Please note that all values here are machine-learned estimates of the indicated method's results, not actual calculations or measurements. Some random noise has been added.

The short answer is that the estimated HSE06 binding energy of the added interstitial for an interstitial Ru atom attached to the B3V complex in silicon-I (remark: all defects neutral) is 3.6 eV.
The estimated HSE06 functional places the binding energy (positive if they attract) (between neutral defects) for F on C's site next to Se on C's site in 4H-SiC (P63mc) at 1.57 eV.
Result for the Ti_i defect at the interface between ScNi2Ga and Si(001) (remark: an idealized interface), estimated r2SCAN level, dopant segregation energy: -1.40 eV.
The estimated r2SCAN result for the interface segregation energy of the N-on-Ge substitution at an interface site in the V/Ge(001) stack (remark: an idealized interface) is -4.35 eV.
